Estimates, from a fitted model

Columns: ML-estimated thermal conductivity [W/(m K)]; ML-estimated temperature of fusion [K]
CaKP: 2.80 1387
Al1 La2 O11 P1 Si2: 2.90 1797
Tb2Be2SiO7: 4.18 1996
As4 Hg1 Mg1 Si2: 2.55 1084
Br2 Eu1: 1.02 1044
Pb0.36Sn0.64S: 0.56 1049
B3 Fe1 Ge1: 16.7 1476
Bi1 Fe1 O6 V1: 2.46 1230
Cl4 Sn1: 1.25 290
Ho2 S7 Si2: 1.61 1466
Dy1 N3 O9 (P2_1/c): 1.63 637
CsHS: 1.04 619
Pb0.7Sn0.3S: 0.69 1116
As1 Mn1 Se3: 3.41 912
In1 K1 O1 Se1 (P4/nmm): 2.20 1155
Sm1.92In0.08O3: 2.86 2433